Estimates for ideal, clean interfaces

1. film of B1 CdO(100) on orthorhombic K₂S₃(010): surrogate r2SCAN+rVV10 work of separation (WoS) 0.58 J/m2